{"formula": "zinc-blende aluminium antimonide", "case": "substitutional W impurity at the Sb site (W_Sb)", "xc": "ML-DFT-HSE06", "remark": "further charges may be stable", "acceptor ionization energy (-1/0) [eV]": 0.58}
{"formula": "monoclinic Zn2Sn2AsP3", "sg": "C2", "case": "substitutional N impurity at the P site (N_P)", "xc": "ML-DFT-HSE06", "remark": "further charges may be stable", "acceptor ionization energy (-1/0) [eV]": 1.44}
{"formula": "tetragonal Al2AsP", "sg": "P-4m2", "case": "substitutional O impurity at the P site (O_P)", "xc": "ML-DD-RSH-CAM", "remark": "further charges may be stable", "acceptor ionization energy (-1/0) [eV]": 1.65}
{"formula": "monoclinic C12H19N3O5", "sg": "C2", "case": "substitutional B impurity at the C site (B_C)", "xc": "ML-DFT-HSE06", "remark": "further charges may be stable", "acceptor ionization energy (-1/0) [eV]": 2.10}
{"formula": "orthorhombic dicalcium germanide", "case": "substitutional Li impurity at the Ca site (Li_Ca)", "xc": "ML-DD-RSH-CAM", "remark": "further charges may be stable", "acceptor ionization energy (-1/0) [eV]": 0.00}
{"formula": "K3Tl3Mo2O6F6", "sg": "R-3", "case": "O vacancy", "xc": "ML-r2SCAN with HSE06 band edges", "remark": "further charges may be stable", "acceptor ionization energy (-1/0) [eV]": 3.52}
{"formula": "takedaite (tricalcium borate)", "case": "substitutional Li impurity at the Ca site (Li_Ca)", "xc": "ML-DFT-HSE06", "remark": "further charges may be stable", "acceptor ionization energy (-1/0) [eV]": 0.72}
{"formula": "MgCd2AgAsO5", "sg": "Pnma", "case": "Mg vacancy", "xc": "ML-r2SCAN with HSE06 band edges", "remark": "further charges may be stable", "acceptor ionization energy (-1/0) [eV]": 0.59}
{"formula": "trigonal Li2Fe2Ru2O9", "sg": "P-3c1", "case": "substitutional Sb impurity at the Fe site (Sb_Fe)", "xc": "ML-r2SCAN with HSE06 band edges", "remark": "further charges may be stable", "acceptor ionization energy (-1/0) [eV]": 2.15}
{"formula": "monoclinic Na7US6", "sg": "Pm", "case": "substitutional Ni impurity at the U site (Ni_U)", "xc": "ML-r2SCAN with HSE06 band edges", "remark": "further charges may be stable", "acceptor ionization energy (-1/0) [eV]": 1.31}
{"formula": "tetragonal copper selenophosphate", "sg": "I-42m", "case": "substitutional As impurity at the Se site (As_Se)", "xc": "ML-r2SCAN with HSE06 band edges", "remark": "further charges may be stable", "acceptor ionization energy (-1/0) [eV]": 0.14}
{"formula": "CsLi2NdAs2", "sg": "P-3m1", "case": "Al on Nd's site", "xc": "ML-DFT-HSE06", "remark": "further charges may be stable; 4f levels left out", "acceptor ionization energy (-1/0) [eV]": 1.17}
{"formula": "monoclinic CuGaTeSe", "sg": "Cc", "case": "substitutional As impurity at the Se site (As_Se)", "xc": "ML-DFT-HSE06", "remark": "further charges may be stable", "acceptor ionization energy (-1/0) [eV]": 0.09}
{"formula": "β-tellurium(VI) oxide", "case": "substitutional As impurity at the Te site (As_Te)", "xc": "ML-DFT-HSE06", "remark": "further charges may be stable", "acceptor ionization energy (-1/0) [eV]": 1.02}
{"formula": "tetragonal Na2HgO2", "sg": "I4/mmm", "case": "substitutional Pd impurity at the Hg site (Pd_Hg)", "xc": "ML-DD-RSH-CAM", "remark": "further charges may be stable", "acceptor ionization energy (-1/0) [eV]": 3.85}
{"formula": "hexagonal TaNb3S6", "sg": "P6_322", "case": "S vacancy defect (v_S)", "xc": "ML-DD-RSH-CAM", "remark": "further charges may be stable", "acceptor ionization energy (-1/0) [eV]": 0.55}
{"formula": "triclinic Zn7Si25", "sg": "P1", "case": "Si vacancy defect (v_Si)", "xc": "ML-DFT-HSE06", "remark": "further charges may be stable", "acceptor ionization energy (-1/0) [eV]": 0.46}
{"formula": "SrMg2As2", "sg": "P-3m1", "case": "Li on Mg's site", "xc": "ML-DFT-HSE06", "remark": "further charges may be stable", "acceptor ionization energy (-1/0) [eV]": 0.04}
{"formula": "monoclinic Ag2B2Te3O", "sg": "C2", "case": "Ag vacancy defect (v_Ag)", "xc": "ML-r2SCAN+rVV10 with HSE06 band edges", "remark": "further charges may be stable", "acceptor ionization energy (-1/0) [eV]": 0.04}
{"formula": "orthorhombic In4As3P", "sg": "Pmm2", "case": "substitutional Ag impurity at the In site (Ag_In)", "xc": "ML-r2SCAN+rVV10 with HSE06 band edges", "remark": "further charges may be stable", "acceptor ionization energy (-1/0) [eV]": 0.12}
{"formula": "monoclinic LaCuTeS", "sg": "P2_1/c", "case": "substitutional I impurity at the S site (I_S)", "xc": "ML-DFT-HSE06", "remark": "further charges may be stable", "acceptor ionization energy (-1/0) [eV]": 1.30}
{"formula": "monoclinic C14H8Cu2N6O", "sg": "C2/c", "case": "N vacancy defect (v_N)", "xc": "ML-DFT-HSE06", "remark": "further charges may be stable", "acceptor ionization energy (-1/0) [eV]": 0.90}
{"formula": "cubic K3NbTe4", "sg": "P-43m", "case": "Nb vacancy defect (v_Nb)", "xc": "ML-DFT-HSE06", "remark": "further charges may be stable", "acceptor ionization energy (-1/0) [eV]": 1.31}
{"formula": "monoclinic calcium monoaluminate", "sg": "P2_1/m", "case": "substitutional Co impurity at the Al site (Co_Al)", "xc": "ML-r2SCAN with HSE06 band edges", "remark": "further charges may be stable", "acceptor ionization energy (-1/0) [eV]": 3.43}
{"formula": "tetragonal Mo3Pb2S10", "sg": "P4_2/mmc", "case": "substitutional Ta impurity at the Mo site (Ta_Mo)", "xc": "ML-r2SCAN+rVV10 with HSE06 band edges", "remark": "further charges may be stable", "acceptor ionization energy (-1/0) [eV]": 0.24}
{"formula": "orthorhombic chromic anhydride", "sg": "Pnma", "case": "substitutional vanadium impurity at the Cr site", "xc": "ML-r2SCAN+rVV10 with HSE06 band edges", "remark": "further charges may be stable", "acceptor ionization energy (-1/0) [eV]": 2.01}
{"formula": "tetragonal dicalcium magnesium disilicate", "sg": "P-42_1m", "case": "Mg on the Ca site (Mg_Ca)", "xc": "ML-r2SCAN with HSE06 band edges", "remark": "further charges may be stable", "acceptor ionization energy (-1/0) [eV]": 6.39}
{"formula": "orthorhombic Zn7As10", "sg": "Fdd2", "case": "substitutional C impurity at the As site (C_As)", "xc": "ML-DFT-HSE06", "remark": "further charges may be stable", "acceptor ionization energy (-1/0) [eV]": 0.05}
{"formula": "orthorhombic trimagnesium diborate", "sg": "Pnnm", "case": "substitutional Be impurity at the B site (Be_B)", "xc": "ML-DFT-HSE06", "remark": "further charges may be stable", "acceptor ionization energy (-1/0) [eV]": 1.36}
{"formula": "chalcopyrite BeGeP2", "case": "substitutional Pt impurity at the Be site (Pt_Be)", "xc": "ML-r2SCAN with HSE06 band edges", "remark": "further charges may be stable", "acceptor ionization energy (-1/0) [eV]": 1.14}
{"formula": "Ba2TeF2", "sg": "I4/mmm", "case": "F on Te's site", "xc": "ML-DFT-HSE06", "remark": "further charges may be stable", "acceptor ionization energy (-1/0) [eV]": 2.99}
{"formula": "cubic gallium monoarsenide", "sg": "F-43m", "case": "substitutional B impurity at the As site (B_As)", "xc": "ML-DFT-r2SCAN", "remark": "further charges may be stable", "acceptor ionization energy (-1/0) [eV]": 0.10}